About these data: all values are estimated by a machine-learned model of the named method and are neither calculated nor measured. Some random noise has been added.

Estimated r2SCAN puts the solute segregation energy (energy with the dopant at its preferred interface site less that with it in the semiconductor) for substitutional Se on the Si site at the boundary between Si(111) and a film of RhGa (relaxed from COD 1540930) (remark: an idealized interface) at -1.3 eV.
Estimated r2SCAN puts the segregation energy for a substitutional Be atom located at the SiGe(110)/RuO2 (rutile type) boundary (remark: an idealized interface) at -1.9 eV.
The table lists the estimated r2SCAN best-site segregation energy (interface minus semiconductor interior) for the YGe/Si(001) heterointerface hosting the N_i defect (remark: an idealized interface) as -2.4 eV.
If estimated r2SCAN is used for a substitutional Te atom at the plane of contact between VNi2Ga (relaxed from COD 1522462) and SiGe(110) (remark: an idealized interface), the resulting segregation energy (negative when the best interface site is more stable than a site inside the semiconductor) is about -2.07 eV.
For reference, the estimated r2SCAN segregation energy per atom (most stable interface position minus a position inside the semiconductor) for a single vanadium interstitial located at the Si(110)/Rh2Sb boundary (remark: an idealized interface) is about -2.2 eV.
Applied to N occupying one Ge site at the interface of LaS (relaxed from COD 1539531) on Ge(001) (remark: an idealized interface), estimated r2SCAN gives the best-site segregation energy as -1.47 eV.
In estimated r2SCAN, the solute segregation energy (energy with the dopant at its preferred interface site less that with it in the semiconductor) associated with one Cl atom in an interstitial position at the interface between Nb and Si(110) (remark: an idealized interface) is -3.5 eV.
For the amorphous Ta0.8B0.2O2.3/Si3Ge(001) heterointerface hosting a single Ga atom replacing Si (remark: an idealized interface; a learned potential made the glass), estimated r2SCAN gives the dopant segregation energy (positive if the dopant prefers the semiconductor interior to every interface site) as 0.2 eV.
For amorphous Sn0.6Zn0.4O1.6 on Si(001) with one Ni atom in an interstitial position at the interface (remark: an idealized interface; a learned potential made the glass), the best-site segregation energy expected from estimated r2SCAN is 0.0 eV.
We report the estimated r2SCAN best-site segregation energy for a single C interstitial at the interface between WB and Si(110) (remark: an idealized interface) as -1.7 eV.
Estimated r2SCAN predicts the interface segregation energy for the Pt_i defect where LaGe meets Si(001) (remark: an idealized interface) to be -2.4 eV.
As for an extra Mn atom between lattice sites at the buried interface of VIr (relaxed from COD 2310206)-covered Si(001) (remark: an idealized interface), the best-site segregation energy with estimated r2SCAN comes out at -2.02 eV.
Within the estimated r2SCAN approximation, the bulk-to-interface segregation energy for the Zn/Ge(001) interface with a single Mn interstitial (remark: an idealized interface) takes the value -1.8 eV.
When a substitutional Zn atom at the interface of Si(111) with an overlayer of Ir2Si (remark: an idealized interface) is treated with estimated r2SCAN, the segregation energy (energy change on moving the dopant from inside the semiconductor to its most stable interface site) is -1.1 eV.
The estimated r2SCAN functional places the best-site segregation energy (interface minus semiconductor interior) for the Se_Si substitutional defect at the Pt/Si(111) interface (remark: an idealized interface) at -1.88 eV.
We report the estimated r2SCAN segregation energy (minimum dopant energy over interface sites minus its energy within the semiconductor) for an extra Sc atom between lattice sites at the interface of Si(001) with an overlayer of Mo3Ge (remark: an idealized interface) as about -3.16 eV.
